Machine-learning estimates, not calculations

Compound	Space group	System	Method	Remark	Result
4H-SiC	P6_3mc	oxygen atom occupying a carbon lattice site next to nickel in an interstitial position	surrogate HSE06	shallow levels aren't counted	(0/−) charge transition level above the VBM 2.93 eV
low quartz (SiO2)	-	phosphorus atom occupying an oxygen lattice site next to fluorine in an interstitial position	ML-predicted HSE06	shallow levels aren't counted	(+/0) charge transition level above the VBM 2.87 eV
o-HfO2	Pca2_1	hafnium-site vacancy next to sodium in an interstitial position	estimated HSE06	shallow levels aren't counted	(0/−) charge transition level above the VBM 1.46 eV
monoclinic ZrO2	P2_1/c	phosphorus atom occupying an oxygen lattice site next to lithium in an interstitial position	ML-estimated HSE06	shallow levels aren't counted	(0/2−) charge transition level above the VBM 5.19 eV
Si	-	selenium on a lattice site next to potassium in an interstitial position	estimated HSE06	shallow levels aren't counted	(2+/+) charge transition level above the VBM 0.24 eV
zinc-blende AlAs	F-43m	Zn on Al's site next to interstitial Ni	estimated HSE06	shallow levels aren't counted	(0/−) charge transition level above the VBM 0.97 eV
α-Al2O3	R-3c	Se on O's site next to interstitial Na	ML-estimated HSE06	shallow levels aren't counted	(2+/+) charge transition level above the VBM 1.5 eV
GaN	-	silver atom occupying a gallium lattice site next to a silicon atom occupying a gallium lattice site	ML-predicted HSE06	shallow levels aren't counted	(0/−) charge transition level above the VBM 1.25 eV
monoclinic HfZrO4	Pc	barium atom occupying a hafnium lattice site next to a calcium atom occupying a hafnium lattice site, ordered alloy structure	ML-predicted HSE06	shallow levels aren't counted	(0/2−) charge transition level above the VBM 1.4 eV